Estimates for ideal, clean interfaces

With ML-estimated r2SCAN+rVV10, we obtain for Ni2Si(101) (Pnma) on top of Ru(10-10) (P6_3/mmc) a work of separation W_sep of 4.89 J m-2.
With ML-estimated r2SCAN+rVV10, we obtain for Sr3GeO(100) (Pnma) on top of BaTiO3(11-20) (R3m) a work of separation W_sep of 1.04 J m-2.
With ML-estimated r2SCAN+rVV10, we obtain for the NiSi(210)/Y(0001) interface (remark: this method has passed no lab check, and failed one on pairs that react) a work of separation W_sep of 3.32 J m-2.
With ML-estimated r2SCAN+rVV10, we obtain for Pm-3m KHgF3(100) on Fm-3m GeTe(100) a work of separation W_sep of 1.55 J m-2.
Calculations on Si3N4(10-10) (P6_3/m) on top of RbLaS2(0001) (R-3m) with ML-estimated r2SCAN+rVV10 yield a work of separation W_sep of 0.65 J m-2.
With ML-estimated r2SCAN+rVV10, we obtain for K2S(111) (Fm-3m) on top of Ge2ON2(010) (Cmc2_1) a work of separation W_sep of 1.14 J m-2.
With ML-estimated r2SCAN+rVV10, we obtain for ScSi(010) (Cmcm) on top of TaSe3(10-2) (P2_1/m) a work of separation W_sep of 1.64 J m-2.
Calculations on V3Sb(100) (Pm-3n) on top of Pd7Se4(010) (P2_12_12) with ML-estimated r2SCAN+rVV10 yield a work of separation W_sep of 3.44 J m-2.
With ML-estimated r2SCAN+rVV10, we obtain for NiTe2(0001) (P-3m1) on top of La2O3(01-11) (P-3m1) (remark: this method failed a lab check: work of separation) a work of separation W_sep of 0.52 J m-2.
With ML-estimated r2SCAN+rVV10, we obtain for Ti3AlC(100) (Pm-3m) on top of LiZnP(110) (F-43m) (remark: this method failed a lab check: work of separation) a work of separation W_sep of 1.85 J m-2.
Calculations on P63/mcm Zr5Si3(10-10) on Cmc21 Ge2ON2(100) with ML-estimated r2SCAN+rVV10 (remark: this method failed a lab check: work of separation) yield a work of separation W_sep of 4.1 J m-2.
With ML-estimated r2SCAN+rVV10, we obtain for MgB2(10-11) (P6/mmm) on top of PtSn2(111) (Fm-3m) a work of separation W_sep of 1.33 J m-2.
With ML-estimated r2SCAN+rVV10, we obtain for Al(110) (Fm-3m) on top of LaMg2(100) (Fd-3m) a work of separation W_sep of 2.34 J m-2.
With ML-estimated r2SCAN+rVV10, we obtain for Pm-3m ScAl3(110) on Pnma Co2Si(101) a work of separation W_sep of 3.94 J m-2.
Calculations on Cu(111) (Fm-3m) on top of MnIr(101) (P4/mmm) with ML-estimated r2SCAN+rVV10 yield a work of separation W_sep of 3.5 J m-2.
With ML-estimated r2SCAN+rVV10, we obtain for P63/mmc Ta2AlC(0001) on P-421c Pd4Se(001) a work of separation W_sep of 5.27 J m-2.
With ML-estimated r2SCAN+rVV10, we obtain for Cr3C2(001) (Pnma) on top of NaYS2(10-14) (R-3m) (remark: this method failed a lab check: work of separation) a work of separation W_sep of 1.6 J m-2.
With ML-estimated r2SCAN+rVV10, we obtain for LaPd3(100) (Pm-3m) on top of BN(0001) (P6_3/mmc) (remark: this method failed a lab check: work of separation) a work of separation W_sep of 0.58 J m-2.
Calculations on CuI(110) (F-43m) on top of K2S3(110) (Cmc2_1) with ML-estimated r2SCAN+rVV10 yield a work of separation W_sep of 0.37 J m-2.
With ML-estimated r2SCAN+rVV10, we obtain for TaTe2(20-1) (C2/m) on top of NdHg(111) (Pm-3m) a work of separation W_sep of 1.46 J m-2.
With ML-estimated r2SCAN+rVV10, we obtain for NbTe2(20-1) (C2/m) on top of Zr5Te6(11-20) (P-3m1) a work of separation W_sep of 0.88 J m-2.
Calculations on Fm-3m Na2Te(110) on Fm-3m GeTe(110) with ML-estimated r2SCAN+rVV10 yield a work of separation W_sep of 0.39 J m-2.
Calculations on P-421m BaS3(001) on P21 HfZrO4(001) [ferroelectric hafnia (100)] with ML-estimated r2SCAN+rVV10 yield a work of separation W_sep of 0.76 J m-2.
With ML-estimated r2SCAN+rVV10, we obtain for SrAg5(0001) (P6/mmm) on top of InF3(01-12) (R-3c) (remark: this method failed a lab check: work of separation) a work of separation W_sep of 1.8 J m-2.
With ML-estimated r2SCAN+rVV10, we obtain for Ni2In3(10-10) (P-3m1) on top of HfN(100) (Fm-3m) a work of separation W_sep of 2.18 J m-2.
With ML-estimated r2SCAN+rVV10, we obtain for NiAl(110) on B-ended AlB2(0001) (aluminium diboride structure) (remark: this method has passed no lab check, and failed one on pairs that react) a work of separation W_sep of 3.17 J m-2.
With ML-estimated r2SCAN+rVV10, we obtain for TbHg(111) (Pm-3m) on top of CdTe(111)A (F-43m) (remark: this method failed a lab check: work of separation) a work of separation W_sep of 1.7 J m-2.
With ML-estimated r2SCAN+rVV10, we obtain for ZrMo2(100) (Fd-3m) on top of TiC(100) (Fm-3m) a work of separation W_sep of 3.27 J m-2.
Calculations on LaH2(110) (Fm-3m) on top of BaSe(100) (Fm-3m) with ML-estimated r2SCAN+rVV10 (remark: this method failed a lab check: work of separation) yield a work of separation W_sep of 0.57 J m-2.
Calculations on Ni2Ge(100) (Pnma) on top of Bi2In4S9(001) (P2_1/m) with ML-estimated r2SCAN+rVV10 (remark: this method failed a lab check: work of separation) yield a work of separation W_sep of 1.33 J m-2.
With ML-estimated r2SCAN+rVV10, we obtain for Sn(110) (I4_1/amd) on top of CaZn2As2(0001) (P-3m1) (remark: this method failed a lab check: work of separation) a work of separation W_sep of 0.74 J m-2.
Calculations on ScVO4(101) (I4_1/amd) on top of RbLaSe2(10-14) (R-3m) with ML-estimated r2SCAN+rVV10 yield a work of separation W_sep of 0.73 J m-2.